Estimated by a model fitted to DFT

4H-carborundum (P6_3mc, No. 186), complex of a Zn dopant on a C site and a vanadium dopant on a Si site | estimated hybrid DFT (HSE06) | E_bind (vanadium_Si× + Zn_C′′ ⇌ (vanadium_Si-Zn_C)′′, energy released on pairing) 0.89 eV
monoclinic HfO2, nearest-neighbor pair of Te in place of one O atom and Al at a Hf site | ML-predicted HSE06 | neutral complex dissociation energy 3.03 eV
wurtzite GaN, F on N's site next to Y on Ga's site | ML-HSE06 | defect-pair binding energy for F_N(0) + Y_Ga(0) → F_N–Y_Ga(0) 0.8 eV
rutile SnO2, 1NN complex of Sb substituting for Sn with a single P atom replacing Sn | ML-predicted HSE06 | binding energy with pair and constituents neutral -0.23 eV